Neural-network predictions for possibly hypothetical materials (not first-principles results).

With ML-HSE, we obtain for K3AcB6As2O15 [P-1] a high-frequency relative permittivity of 2.64. With ML-HSE06, on the structure from r2SCAN0, we obtain for LaGaF6 [R-3m] a high-frequency dielectric constant (HSE06) of 2.43. Calculations on Be4Si3GeP8 [P1] with ML-r²SCAN yield an ion-clamped dielectric constant (r²SCAN) of 9.1. With ML-r²SCAN, we obtain for CdSr(CO3)2 [C2/c] a high-frequency relative permittivity of 2.85. With ML-r²SCAN, we obtain for Na2Ca3Al8Te4As8 [I4mm] an ion-clamped dielectric constant (r²SCAN) of 7.49. Calculations on KMgBr3 [R-3] with ML-HSE yield a high-frequency relative permittivity of 2.86. With ML-HSE, we obtain for Cs2NaCoCl5 [Cm] a high-frequency relative permittivity of 2.61. With ML-r2SCAN+U and HSE06, we obtain for SrSn(PO4)2 [P21/m] a high-frequency relative permittivity of 2.71. With ML-HSE, we obtain for Ba6Ru2NH12F [P4/mnc] a high-frequency relative permittivity of 4.30. With ML-HSE, we obtain for TmP3O9 [C222_1] a high-frequency relative permittivity of 2.50. With ML-r2SCAN+U and HSE06, we obtain for MgZnSiSnO6 [P1] a high-frequency relative permittivity of 3.20. With ML-HSE, we obtain for Al3SbO7 [Cmcm] a high-frequency relative permittivity of 3.25. Calculations on Ga4GeO8 [C2/m] with ML-r²SCAN yield a high-frequency relative permittivity of 3.60. Calculations on Sr6GeBiAsO12 [Cm] with ML-r²SCAN yield a high-frequency relative permittivity of 3.79. Calculations on Yb2NbGeP2O11 [I4mm] with ML-r2SCANh yield a high-frequency relative permittivity of 3.85. Calculations on Al4C2SeS [I-4] with ML-r²SCAN yield a high-frequency relative permittivity of 6.41. Calculations on KLiSbBr5 [P-1] with ML-r²SCAN yield an ion-clamped dielectric constant (r²SCAN) of 3.68. With ML-HSE, we obtain for CoGaF5 [C2/c] a high-frequency relative permittivity of 2.23. With ML-r²SCAN, we obtain for Li3HfSnN3 [P3m1] an ion-clamped dielectric constant (r²SCAN) of 7.88. With ML-r²SCAN, we obtain for KScSe2 [I4_1cd] an ion-clamped dielectric constant (r²SCAN) of 5.84. With ML-r2SCAN and HSE06, we obtain for NiRuF6 [R-3] a high-frequency relative permittivity of 2.79. With ML-HSE, we obtain for NaGaHgSbO5 [Cmc21] a high-frequency relative permittivity of 4.08. Calculations on Na2LiInB2P4 [I-42m] with ML-r²SCAN yield a high-frequency relative permittivity of 7.75. Calculations on Sr3Ga2O6 [R-3] with ML-HSE yield a high-frequency relative permittivity of 3.11. Calculations on Cd2GeSiAs2P2 [P1] with ML-r²SCAN yield an ion-clamped dielectric constant (r²SCAN) of 11.2. Calculations on Ag8AsP7S14O2 [C2/m] with ML-r²SCAN yield an ion-clamped dielectric constant (r²SCAN) of 6.30. With ML-PBE0, we obtain for AcZrNbO6 [Pna2_1] a high-frequency relative permittivity of 4.33. Calculations on germanium monosulfide (GeS) [R3] with ML-r²SCAN yield an ion-clamped dielectric constant (r²SCAN) of 8.7. Calculations on Fr3Bi [Imm2] with ML-HSE yield a high-frequency relative permittivity of 7.41. With ML-HSE, we obtain for SrTi(AsO4)2 [P321] a high-frequency relative permittivity of 3.30. Calculations on KNa3Al4Se6 [C2/m] with ML-r²SCAN yield an ion-clamped dielectric constant (r²SCAN) of 4.95. With ML-r2SCAN+U+rVV10 and HSE06, we obtain for CdCrF5 [C2/c] a high-frequency relative permittivity of 2.34.